compound	theory	remark	result
BaHf0.75Ti0.25O3/Sr0.5Pb0.5ZrO3 heterostructure, coherently strained to (001)-oriented NdGaO3	an ML model of a dielectric-dependent hybrid + spin-orbit coupling	this method failed a lab check	Ec(Sr0.5Pb0.5ZrO3) - Ec(BaHf0.75Ti0.25O3) 0.67 eV
β-Al1.5Ga0.5O3/β-Al1.25In0.25Ga0.5O3 heterostructure, coherently strained to (010)-oriented β-Al0.25Ga1.75O3	an ML model of a dielectric-dependent hybrid + spin-orbit coupling	this method failed a lab check	Ec(β-Al1.25In0.25Ga0.5O3) - Ec(β-Al1.5Ga0.5O3) -0.77 eV
SrHf0.25Sn0.75O3/SrZrO3 heterostructure, coherently strained to (001)-oriented KNbO3	an ML model of a dielectric-dependent hybrid + spin-orbit coupling	this method failed a lab check	Ec(SrZrO3) - Ec(SrHf0.25Sn0.75O3) 0.62 eV
β-Al2O3/β-Al0.75Ga1.25O3 heterostructure, coherently strained to (010)-oriented β-Ga2O3	an ML model of a dielectric-dependent hybrid + spin-orbit coupling	this method failed a lab check	Ec(β-Al0.75Ga1.25O3) - Ec(β-Al2O3) -1.23 eV
LaScO3/BaTiO3 heterostructure, coherently strained to (001)-oriented SrTiO3	an ML model of a dielectric-dependent hybrid + spin-orbit coupling	this method failed a lab check	Ec(BaTiO3) - Ec(LaScO3) -2.86 eV
BiLuO3/LaScO3 heterostructure, coherently strained to (001)-oriented LaInO3	an ML model of a dielectric-dependent hybrid + spin-orbit coupling	this method failed a lab check	Ec(LaScO3) - Ec(BiLuO3) 1.58 eV
PbSn0.75Ti0.25O3/Sr0.5Ca0.5HfO3 heterostructure, coherently strained to (001)-oriented Sr0.5Ca0.5Zr0.75Ti0.25O3	an ML model of a dielectric-dependent hybrid + spin-orbit coupling	this method failed a lab check	Ec(Sr0.5Ca0.5HfO3) - Ec(PbSn0.75Ti0.25O3) 2.21 eV
PbHf0.75Sn0.25O3/PbTiO3 heterostructure, coherently strained to (001)-oriented PbHfO3	an ML model of a dielectric-dependent hybrid + spin-orbit coupling	this method failed a lab check	Ec(PbTiO3) - Ec(PbHf0.75Sn0.25O3) -0.90 eV
YScO3/BiAl0.5Lu0.5O3 on SrTiO3(001)	an ML model of a dielectric-dependent hybrid + spin-orbit coupling	this method failed a lab check	Ec(BiAl0.5Lu0.5O3) - Ec(YScO3) -2.73 eV
Ba0.5Pb0.5ZrO3/Ba0.5Pb0.5Hf0.75Ti0.25O3 heterostructure, coherently strained to (001)-oriented KTaO3	an ML model of a dielectric-dependent hybrid + spin-orbit coupling	this method failed a lab check	Ec(Ba0.5Pb0.5Hf0.75Ti0.25O3) - Ec(Ba0.5Pb0.5ZrO3) -0.36 eV
La0.5Y0.5ScO3/LaAl0.5Y0.5O3 heterostructure, coherently strained to (001)-oriented AgNbO3	an ML model of a dielectric-dependent hybrid + spin-orbit coupling	this method failed a lab check	Ec(LaAl0.5Y0.5O3) - Ec(La0.5Y0.5ScO3) 0.37 eV
Ba0.5Sr0.5HfO3/BiAl0.75Sc0.25O3 heterostructure, coherently strained to (001)-oriented BiAl0.75Sc0.25O3	an ML model of a dielectric-dependent hybrid + spin-orbit coupling	this method failed a lab check	Ec(BiAl0.75Sc0.25O3) - Ec(Ba0.5Sr0.5HfO3) -1.39 eV
β-Al0.25In0.5Ga1.25O3/β-Al1.25Ga0.75O3 on β-Sc2O3(010)	an ML model of a dielectric-dependent hybrid + spin-orbit coupling	this method failed a lab check	Ec(β-Al1.25Ga0.75O3) - Ec(β-Al0.25In0.5Ga1.25O3) 1.55 eV
SrGeO3/Ba0.5Sr0.5Hf0.25Ti0.75O3 heterostructure, coherently strained to (001)-oriented CaHfO3	an ML model of a dielectric-dependent hybrid + spin-orbit coupling	this method failed a lab check	Ec(Ba0.5Sr0.5Hf0.25Ti0.75O3) - Ec(SrGeO3) 1.24 eV
NaNb0.75Sb0.25O3/AgTaO3 heterostructure, coherently strained to (001)-oriented SrTiO3	an ML model of a dielectric-dependent hybrid + spin-orbit coupling	this method failed a lab check	Ec(AgTaO3) - Ec(NaNb0.75Sb0.25O3) 0.37 eV
β-Al0.75In0.25GaO3/β-Al0.75Ga1.25O3 heterostructure, coherently strained to (−201)-oriented β-In0.5Ga1.5O3	an ML model of a dielectric-dependent hybrid + spin-orbit coupling	this method failed a lab check	Ec(β-Al0.75Ga1.25O3) - Ec(β-Al0.75In0.25GaO3) -0.01 eV